compound & symmetry & method & estimated band gap [eV] \\
\hline
Nb2O5 & Pmma, orthorhombic & ML-r²SCAN & 2.16 \\
SnGa7 & I4/mmm, tetragonal & ML-r²SCAN & 0.00 \\
Zn2PdIrS5 & C2, monoclinic & ML-r2SCAN+rVV10 & 0.00 \\
VON & Pbca, orthorhombic & ML-r²SCAN & 0.83 \\
AgGeBO4 & I-4, tetragonal & ML-r²SCAN & 2.36 \\
Sr2VO4F & C2/c, monoclinic & ML-r²SCAN & 4.35 \\
Ca2NiMnO6 & P21/c, monoclinic & ML-r2SCAN+U & 0.20 \\
Ta3Ti & P21/m, monoclinic & ML-r²SCAN & 0.00 \\